Rough figures, taken from calculations and perturbed at random

Task: estimate the approximate HSE result for the aluminum-aluminum pair (AlSi–AlSi) in beta-silicon carbide (remark: Al_Si(0) may not be converged).
Answer: complex binding energy for (Al_Si-Al_Si)⁰ formed from Al_Si⁰ + Al_Si⁰ (energy released on pairing) -0.3 eV

Q: What does approximate HSE give for the zinc-oxygen pair (ZnIn–OP) in zinc-blende indium phosphide (F4̄3m, #216)?
A: The complex binding energy for (O_P-Zn_In)⁰ formed from O_P⁺¹ + Zn_In⁻¹ (energy released on pairing) is 0.77 eV.

Task: estimate the approximate HSE result for the hydrogen-arsenic pair (Hᵢ–As_Si) in quartz (silica) (P3₂21, #154).
Answer: complex binding energy for neutral pair from neutral constituents (energy released on pairing) 4.18 eV

Q: What does approximate HSE give for B on Ga's site next to Fe on Ga's site in wurtzite GaN (P63mc)?
A: The complex binding energy for (B_Ga-Fe_Ga)⁺¹ formed from B_Ga⁺¹ + Fe_Ga⁰ (energy released on pairing) is 0.1 eV.

Q: What does approximate HSE give for Ge on Y's site next to N on O's site in cubic Y2O3 (Ia-3) (remark: some electrons of Ge_Y–N_O(-3) may be the host's own; some electrons of Ge_Y(-2) may be the host's own)?
A: The complex binding energy for (Ge_Y-N_O)⁻³ formed from Ge_Y⁻² + N_O⁻¹ (energy released on pairing) is -0.03 eV.

Task: estimate the approximate HSE result for C on O's site next to Y on Hf's site in monoclinic HfO2 (P21/c).
Answer: complex binding energy for (C_O-Y_Hf)⁻³ formed from C_O⁻² + Y_Hf⁻¹ (energy released on pairing) -1.19 eV

Task: estimate the approximate HSE result for the strontium-strontium pair (SrZr–SrZr) in m-zirconia.
Answer: complex binding energy for (Sr_Zr-Sr_Zr)⁻⁴ formed from Sr_Zr⁻² + Sr_Zr⁻² (energy released on pairing) -0.31 eV

Q: What does approximate HSE give for the tungsten-carbon pair (WHf–CO) in HZO (Pc, #7) (an ordered alloy) (remark: the host may rearrange around C_O(+4))?
A: The complex binding energy for Fermi level in the middle of the gap (energy released on pairing) is 1.89 eV.

Q: What does approximate HSE give for the fluorine-tin pair (Fᵢ–Sn_In) in cubic indium oxide (remark: Sn_In–F_i(+1) is lower with its parts further apart; F_i can rearrange into a lower defect)?
A: The complex binding energy for (Sn_In-Fᵢ)⁺¹ formed from Sn_In⁺¹ + Fᵢ⁰ (energy released on pairing) is -0.12 eV.

Task: estimate the approximate HSE result for the lithium-aluminum pair (LiGa–AlGa) in β-gallium oxide.
Answer: complex binding energy for (Al_Ga-Li_Ga)⁻¹ formed from Al_Ga⁰ + Li_Ga⁻¹ (energy released on pairing) -0.21 eV

Q: What does approximate HSE give for the lithium-fluorine pair (LiZn–FO) in IGZO (P2/m, #10) (an ordered alloy)?
A: The complex binding energy for (F_O-Li_Zn)⁺² formed from F_O⁺¹ + Li_Zn⁺¹ (energy released on pairing) is 0.2 eV.

Task: estimate the approximate HSE result for Be on B's site next to S on N's site in BN (F-43m).
Answer: complex binding energy for Fermi level at the conduction band minimum (energy released on pairing) 0.31 eV

Q: What does approximate HSE give for the zirconium-sulfur pair (ZrAl–SN) in wurtzite aluminum nitride?
A: The complex binding energy for neutral pair from neutral constituents (energy released on pairing) is 1.2 eV.

Q: What does approximate HSE give for B on Si's site next to C on N's site in Si2N2O (Cmc21) (remark: B_Si–C_N can rearrange into a lower defect)?
A: The complex binding energy for (B_Si-C_N)⁻² formed from B_Si⁻¹ + C_N⁻¹ (energy released on pairing) is -1.01 eV.

Task: estimate the approximate HSE result for a vacancy of Si next to interstitial F in diamond cubic Si (Fd-3m).
Answer: complex binding energy for neutral pair from neutral constituents (energy released on pairing) 2.99 eV

Q: What does approximate HSE give for the hydrogen-zirconium pair (Hᵢ–Zr_La) in hexagonal lanthanum oxide (P3̄m1, #164)?
A: The complex binding energy for (Zr_La-Hᵢ)⁰ formed from Zr_La⁺¹ + Hᵢ⁻¹ (energy released on pairing) is 0.43 eV.